Surrogate-model predictions

## diamond cubic Si, Bi_Si-Mo_Si associate
ML-predicted HSE06 results
complex binding energy for Bi_Si⁰ + Mo_Si⁰ → (Bi_Si-Mo_Si)⁰ (positive = bound): 0.58 eV

## InGaZnO₄ [P2/m], tin-for-gallium substitution paired with an interstitial vanadium atom, ordered alloy
ML-predicted HSE06 results
complex binding energy for Sn_Ga⁺ + vanadiumᵢ⁰ → (Sn_Ga-vanadiumᵢ)⁺ (positive = bound): 0.14 eV

## beta-Si₃N₄ [P6₃/m], Li_Si-Cᵢ associate
ML-HSE06 results
complex binding energy for Li_Si³⁻ + Cᵢ⁰ → (Li_Si-Cᵢ)³⁻ (positive = bound): 1.08 eV

## rock-salt MgO, V_Mg-Feᵢ associate
ML-estimated HSE06 results
complex binding energy for V_Mg²⁻ + Feᵢ²⁺ → (V_Mg-Feᵢ)⁰ (positive = bound): 3.33 eV

## HfZrO4 [Pc], C on Hf's site next to F on O's site, an ordered alloy
ML-HSE06 results
complex binding energy for C_Hf²⁻ + F_O⁺ → (C_Hf-F_O)⁻ (positive = bound): 1.03 eV

## α-SnO [P4/nmm], Mg on Sn's site next to a vacancy of O
estimated HSE06 results
complex binding energy for Mg_Sn⁰ + V_O⁰ → (Mg_Sn-V_O)⁰ (positive = bound): 0.72 eV

## zinc-blende GaSb [F-43m], interstitial C next to interstitial Na
ML-predicted HSE06 results
complex binding energy for neutral defects (positive = bound): 0.49 eV

## quartz (SiO₂) [P3₂21], Fe_Si-Sc_Si associate
ML-predicted HSE06 results
complex binding energy for Fe_Si⁰ + Sc_Si⁰ → (Fe_Si-Sc_Si)⁰ (positive = bound): 1.08 eV

## 4H-SiC, Mg_Si-Si_C associate
estimated HSE06 results
complex binding energy for Mg_Si⁰ + Si_C⁰ → (Mg_Si-Si_C)⁰ (positive = bound): 1.42 eV

## baddeleyite (ZrO₂), K_Zr-Nb_Zr associate
surrogate HSE06 results
complex binding energy for K_Zr³⁻ + Nb_Zr⁰ → (K_Zr-Nb_Zr)³⁻ (positive = bound): 0.22 eV

## C-type Sc₂O₃, Ga_Sc-N_O associate
surrogate HSE06 results
complex binding energy for Ga_Sc⁰ + N_O⁻ → (Ga_Sc-N_O)⁻ (positive = bound): 0.38 eV

## cubic GaAs, Br on the As site neighboring an interstitial K atom
ML-HSE06 results
complex binding energy for Br_As²⁺ + Kᵢ⁺ → (Br_As-Kᵢ)³⁺ (positive = bound): -0.57 eV